Rough figures, taken from calculations and perturbed at random.

Checked the approximate HSE transition level ε(1+/0) measured from the VBM for Al on Zr's site next to Ta on Hf's site in HfZrO4 (Pc, an ordered alloy) and got 0.9 eV.
Question: For F in Pd at 700 K, what is the grain boundary segregation free energy in approximate r²SCAN? Answer: about -0.6 eV.
The approximate r²SCAN+rVV10 with HSE06 band edges prediction for the E<sub>c</sub>(WSSe) - E<sub>c</sub>(WS<sub>2</sub>) of the WSSe/WS<sub>2</sub> vdW heterojunction is about 1.0 eV.
The table lists the approximate HSE binding energy of the complex (> 0 is attractive) for Fermi energy at mid-gap for C on P's site next to C on P's site in zinc-blende InP (F-43m) as 0.1 eV.
For the impurity energy in bulk Si<sub>0.75</sub>Ge<sub>0.25</sub> relative to bulk silicon for N incorporated on Ge or Si sites at the boundary between the Si<sub>0.75</sub>Ge<sub>0.25</sub> layer and the underlying Si(110) (1.19×10¹⁴/cm²) (remark: another sort of site lies lower; the alloy is an ordered stand-in), the approximate HSE value is about -0.19 eV.
If approximate r²SCAN+rVV10 with HSE06 band edges is used for the PtSeTe/HfS<sub>2</sub> vdW heterojunction (remark: unreliable, as it has next to no gap; this method failed a lab check: barrier for holes), the resulting E<sub>v</sub>(HfS<sub>2</sub>) - E<sub>v</sub>(PtSeTe) is -2.63 eV.
Within the approximate r²SCAN approximation, the change in the band discontinuities ΔE<sub>v</sub> and ΔE<sub>c</sub> (AlN minus GaN) for P replacing N at the interface between AlN and the GaN(0001) substrate (0.71×10¹⁴/cm²) takes the value -0.05 eV.
In the case of the InGaP<sub>2</sub>(001)/GdSi interface (remark: this method failed a lab check: a barrier's change between two contacts on one III–V crystal; this method failed a lab check: a barrier's change between two nitrides or other such compounds on Si or Ge; 4f levels left out), the n-type SBH from approximate r²SCAN with HSE06 band edges is 0.42 eV.
Within the approximate r²SCAN approximation, the Q<sub>d</sub> for the Au–vacancy pair moving on the Ir sublattice in iridium (Ir) takes the value 4.1 eV.
The value we adopt for the approximate HSE binding energy of the complex (> 0 is attractive) for neutral defects of the F-B pair (F<sub>i</sub>–B<sub>Ge</sub>) in germanium (Ge) is about 0.85 eV.
We consider Zr migration by the interstitial mechanism in SiC (F-43m, 3C, charge +4) (remark: In r2SCAN a form with the displaced host atom further from the guest, or the host further rearranged, lies up to 0.5 eV below the lowest compact form), for which the approximate HSE 3D migration energy barrier E<sub>m</sub> is about 3.50 eV.
Within the approximate r²SCAN approximation, the unrelaxed interfacial separation energy per unit area for crystalline Pt3Ag on amorphous HfSiO4 (remark: a learned potential made the glass) takes the value about 0.41 J/m².
With approximate r²SCAN, the band offset shift (GaAs − Ge) for Si in place of Ge at the interface of GaAs on Ge(110) (1.46×10¹⁴ per cm²) is -0.01 eV.
For the 3D migration energy barrier E<sub>m</sub> of migration of the K interstitial in bixbyite scandium oxide (1+ charge state), approximate HSE yields 2.06 eV.
The approximate HSE06 + spin-orbit coupling number for the E<sub>v</sub>(Al<sub>0.3125</sub>Ga<sub>0.6875</sub>As<sub>0.4375</sub>P<sub>0.5625</sub>) - E<sub>v</sub>(In<sub>0.1875</sub>Ga<sub>0.8125</sub>P) of the Al<sub>0.3125</sub>Ga<sub>0.6875</sub>As<sub>0.4375</sub>P<sub>0.5625</sub>/In<sub>x</sub>Ga<sub>1−x</sub>P (x = 0.1875) heterojunction, strained to In<sub>0.1875</sub>Ga<sub>0.8125</sub>P (001) is -0.08 eV.
With the approximate r²SCAN (VASP, relaxed) functional, the shift in the Schottky barrier for electrons for substitutional P on Si site 1 of plane 3, with 4 Si nearest neighbors, in sample 3 of an amorphous Zr<sub>0.50</sub>Si<sub>0.50</sub> contact to Si works out to about -0.47 eV.
